Approximate values from a learned model for real and hypothetical materials (not simulated directly):

Pd6BiSb (Pmma), (221) surface / ML-DFT-r2SCAN / surface energy: 1.01 J/m²
F-43m ZnTe(110) on P42/mnm MgF2(100) / ML-r2SCAN+rVV10 with HSE06 band edges / barrier height for holes going from the film to the substrate: 6.18 eV
strontium zinc selenide Sr$_{2}$ZnSe$_{3}$ (Cc) / ML-r2SCAN+rVV10, quasi-harmonic to first order / mean linear thermal expansion coefficient at 300 K from r2SCAN: 13.5 10⁻⁶/K
Mg5Ir19As12 (P-62m), (10-10) surface / ML-RPBE / ΔE_H (RPBE): -0.68 eV
film of NiGe (001) on monoclinic HfO$_{2}$ (10$\bar{1}$), coincidence cell 2 / ML-r2SCAN+rVV10 with HSE06 band edges (remark: this method failed a lab check) / electron Schottky barrier: 1.95 eV
Ba5RaO6 (C2/m), Ba migration by the vacancy mechanism, charge: 2, path: the easiest / ML-r2SCAN on a learned potential's paths / activation energy for migration: 1.33 eV
Ge-S-Sb-Te glass (26 at.% S, 25 at.% Sb and 21 at.% Te, balance Ge) / ML-r2SCAN+rVV10 (remark: a learned potential made the glass) / energy of formation ΔE$_{f}$: -0.04 eV per atom
barium tin oxide Ba$_{3}$Sn$_{2}$O$_{7}$ (Cmc2$_{1}$) / ML-DFT-r2SCAN / direction-averaged phonon thermal conductivity of the isotopically pure crystal at 300 K from the Boltzmann transport equation with r2SCAN: 2.88 W/mK